{"compound": "rhombohedral FeScGaO₄", "space_group": "R3m", "method": "ML-DD-r²SCANH with spin-orbit coupling", "estimated E_gap [eV]": 2.67}
{"compound": "tetragonal BaIn₂Se₄", "space_group": "I422", "system": "point defect Ge_Se, growth conditions giving the lowest defect formation energy", "method": "ML-r²SCAN+rVV10 with HSE06 band edges", "remark": "further charges may be stable", "E_form (E_F at midgap) [eV]": 2.07}
{"compound": "orthorhombic LaGaSe₃", "space_group": "Cmc2₁", "system": "neutral point defect Va_Se, Se-rich", "method": "ML-HSE06+D3", "formation energy E_f [eV]": 2.64}
{"compound": "GaN/amorphous Ti₂B₂O₇ interface", "method": "ML-r²SCAN with hybrid band edges", "remark": "a learned potential made the glass; this method failed a lab check", "conduction-band offset ΔE_c (Ti₂B₂O₇ relative to GaN) [eV]": 1.36}
{"compound": "interface of GaSb with InAs₀.₃₇₅P₀.₆₂₅ grown on InP(001)", "method": "ML-HSE06+SOC", "remark": "this method failed a lab check", "valence band offset ΔE_v (positive if lower in InAs₀.₃₇₅P₀.₆₂₅) [eV]": 1.03}
{"compound": "ZrCuTiZn glass (atomic ratio Zr:Cu:Ti:Zn = 54:25:15:6)", "method": "ML-r2SCAN meta-GGA", "remark": "a learned potential made the glass", "formation energy E_f [eV per atom]": 0.01}
{"compound": "tetragonal Nb₃Fe₃Co₃Mo₃Rh₄", "space_group": "P4/mmm", "system": "(104) surface", "method": "ML-r2SCAN meta-GGA", "vacuum work function [eV]": 4.65}
{"compound": "interface of In₀.₃₁₂₅Al₀.₅Ga₀.₁₈₇₅As₀.₀₆₂₅P₀.₉₃₇₅ with Al₀.₅Ga₀.₅As grown on GaAs(110)", "method": "ML-HSE06+SOC", "remark": "this method failed a lab check", "valence band offset ΔE_v (positive if lower in Al₀.₅Ga₀.₅As) [eV]": -0.41}
{"compound": "Ba2In2O5", "space_group": "Pmm2", "method": "ML-r2SCAN meta-GGA", "low-frequency dielectric constant": 16.6}
{"compound": "tetragonal Mg₂TiO₄", "space_group": "P4₁22", "system": "point defect Li_Mg", "method": "ML-r²SCAN with HSE06 band edges", "remark": "further charges may be stable", "(+/0) thermodynamic transition level above the valence band edge [eV]": 0.98}
{"compound": "Ru(101̄0) contact to 1L-WSi₂N₄", "method": "ML-r²SCAN+rVV10", "work of adhesion W_adh for rigid separation [J/m2]": 0.61}
{"compound": "triclinic C₁₄H₁₃BN₆ORuS", "space_group": "P1̄", "method": "ML-r²SCAN+rVV10", "remark": "without LO-TO splitting", "maximum zone-center phonon frequency (no LO-TO splitting) [cm⁻¹]": 3335}
{"compound": "monoclinic Cd₂ZnSe₃", "space_group": "Cc", "system": "point defect N_Se", "method": "an ML model of the study of a defect (r²SCAN, against HSE06's band edges, with one trapped carrier's self-interaction removed)", "remark": "further charges may be stable", "defect formation energy (DFE) with E_F at the center of the band gap, under defect-favoring growth conditions [eV]": 2.61}
{"compound": "I4/mmm Th2N2Te(101) on P63mc ZnO(10-10)", "method": "ML-r²SCAN+rVV10 with HSE06 band edges", "valence band offset ΔE_v (positive if lower in ZnO) [eV]": 2.18}
{"compound": "TmAu(110) (Pm3̄m)/Rb₂ZnCl₄(011) (Pnma) interface", "method": "ML-r²SCAN+rVV10", "remark": "this method failed a lab check", "W_sep [J/m2]": 0.73}
{"compound": "interface of CdSe with Cd₀.₃₁₂₅Mg₀.₆₈₇₅Se grown on InP(110)", "method": "ML-HSE06+SOC", "remark": "this method failed a lab check", "conduction band offset ΔE_c (positive if lower in CdSe) [eV]": 0.79}
{"compound": "orthorhombic Ba₃Y₂O₆", "space_group": "Pbam", "method": "ML-r2SCAN meta-GGA", "low-frequency dielectric constant": 20.7}
{"compound": "triclinic Na₄CaIn₂F₁₂", "space_group": "P1̄", "method": "ML-r2SCAN meta-GGA", "remark": "without LO-TO splitting", "maximum zone-center phonon frequency (no LO-TO splitting) [cm⁻¹]": 518}
{"compound": "tetragonal CsNbTeO₆", "space_group": "P4₁22", "system": "(001) surface", "method": "ML-r2SCAN meta-GGA", "valence band maximum below the vacuum level [eV]": 5.19}
{"compound": "orthorhombic BaCa₂Te₃", "space_group": "Immm", "method": "ML-HSE06 hybrid DFT", "electronic part of the relative permittivity (ε_el)": 5.62}
{"compound": "monolayer MoSe2 on NiSi2(111)", "method": "ML-r²SCAN+rVV10", "work of adhesion W_adh for rigid separation [J/m2]": 0.39}
{"compound": "orthorhombic CsNi₃C₁₂", "space_group": "Pmmm", "method": "ML-r²SCAN, quasi-harmonic to first order", "α_V/3 at 300 K (r2SCAN) [ppm/°C]": 9.4}
{"compound": "orthorhombic Ir₃B", "space_group": "Pnma", "system": "(B_Ir + Ir_B) defect complex, charge: 0", "method": "ML-r2SCAN meta-GGA", "energy required to interchange two atoms on nearby lattice sites [eV]": 3.60}
{"compound": "triclinic Ge(N₃)₃", "space_group": "P1̄", "method": "ML-r²SCAN+D4", "estimated E_gap [eV]": 2.93}